Machine-learning estimates, not calculations

When a Li(110) [Im-3m]/PbTiO3(100) [Pm-3m] stack is calculated with surrogate r2SCAN+rVV10 (remark: this method failed a lab check: work of separation), the work of separation is 1.92 J/m2.
When a BaTiO3(11-20) [R3m]/GaN(110) [F-43m] stack is calculated with surrogate r2SCAN+rVV10, the work of separation is 1.27 J/m2.
We ran surrogate r2SCAN+rVV10 on Cmcm ZrSi2(021) on P4/mmm MnPd(110) and found that its work of separation is 3.12 J/m2.
When a Ni2Si(001) [Pnma]/TbN(100) [Fm-3m] stack is calculated with surrogate r2SCAN+rVV10 (remark: this method failed a lab check: work of separation), the work of separation is 2.34 J/m2.
We ran surrogate r2SCAN+rVV10 on a TaO2(110) [P42/mnm]/ZnWO4(110) [P2/c] stack (remark: this method failed a lab check: work of separation) and found that its work of separation is 2.03 J/m2.
When the rutile-structured TiO2(101)/Cr(110) interface is calculated with surrogate r2SCAN+rVV10 (remark: this method failed a lab check: a work of adhesion's change between two substrates), the work of separation is 2.21 J/m2.
We ran surrogate r2SCAN+rVV10 on a Sn(110) [I41/amd]/RbLuSe2(10-14) [R-3m] stack (remark: this method failed a lab check: work of separation) and found that its work of separation is 0.45 J/m2.
When a PtTe2(0001) [P-3m1]/BaNiF6(11-20) [R-3m] stack is calculated with surrogate r2SCAN+rVV10 (remark: this method failed a lab check: work of separation), the work of separation is 0.54 J/m2.
We ran surrogate r2SCAN+rVV10 on F-43m VFeSb(110) on I4mm Pb2ZrTiO6(100) [perovskite (110)] and found that its work of separation is 1.97 J/m2.
We ran surrogate r2SCAN+rVV10 on the CaMoO4(001)/Y(0001) interface (remark: this method failed a lab check: a work of adhesion's change between two substrates) and found that its work of separation is 2.61 J/m2.
When P213 RhSi(111) on Fm-3m Rh2P(111) is calculated with surrogate r2SCAN+rVV10, the work of separation is 3.84 J/m2.
When a FeAl6(001) [Cmcm]/RuB2(100) [Pmmn] stack is calculated with surrogate r2SCAN+rVV10, the work of separation is 3.4 J/m2.
We ran surrogate r2SCAN+rVV10 on a RbTmS2(10-14) [R-3m]/GeO2(100) [P42/mnm] stack and found that its work of separation is 0.66 J/m2.
When a MoP(10-11) [P-6m2]/AuSn(0001) [P63/mmc] stack is calculated with surrogate r2SCAN+rVV10, the work of separation is 2.34 J/m2.
When a Hf(10-11) [P63/mmc]/ZnSe(100) [F-43m] stack is calculated with surrogate r2SCAN+rVV10 (remark: this method failed a lab check: work of separation), the work of separation is 2.34 J/m2.
We ran surrogate r2SCAN+rVV10 on a Ti6Ge5(010) [Ibam]/ZnO(10-10) [P63mc] stack (remark: this method failed a lab check: work of separation) and found that its work of separation is 1.87 J/m2.
When a Ti8C5(01-15) [R-3m]/In(001) [I4/mmm] stack is calculated with surrogate r2SCAN+rVV10, the work of separation is 2.42 J/m2.
When an AuBr(001) [P42/ncm]/Al5C3N(0001) [P63/mmc] stack is calculated with surrogate r2SCAN+rVV10, the work of separation is 0.34 J/m2.
When Pm-3n V3Sn(100) on I-42d CuBSe2(110) is calculated with surrogate r2SCAN+rVV10 (remark: this method failed a lab check: work of separation), the work of separation is 1.64 J/m2.
When Fm-3m Li2O(111) on P-3m1 ZrS2(0001) is calculated with surrogate r2SCAN+rVV10, the work of separation is 0.38 J/m2.
When a RuB2(110) [Pmmn]/Pt(111) [Fm-3m] stack is calculated with surrogate r2SCAN+rVV10, the work of separation is 4.43 J/m2.
We ran surrogate r2SCAN+rVV10 on Fm-3m ScAs(100) on R-3m LaCuO2(01-12) (remark: this method failed a lab check: work of separation) and found that its work of separation is 1.25 J/m2.
We ran surrogate r2SCAN+rVV10 on P-421c Pd4S(110) on P-62m CaP(10-10) (remark: this method failed a lab check: work of separation) and found that its work of separation is 2.77 J/m2.
When a PtSn2(111) [Fm-3m]/YSi2(11-20) [P6/mmm] stack is calculated with surrogate r2SCAN+rVV10, the work of separation is 1.07 J/m2.